{"compound": "NiReIr6", "space_group": "C2/m", "method": "ML-HSE06", "estimated band gap [eV]": 0.00}
{"compound": "Ba6Sc2Te3O18", "space_group": "Cmmm, no. 65", "method": "ML-r²SCAN", "estimated band gap [eV]": 3.36}
{"compound": "glassy Ti15.7Zr13.1Nb3.9O67.3", "method": "ML-r²SCAN", "remark": "a learned potential made the glass", "εs": 26.8}
{"compound": "double perovskite Sr2YSbO6", "system": "neutral O-site vacancy, O-rich", "method": "ML-HSE06", "formation energy [eV]": 4.73}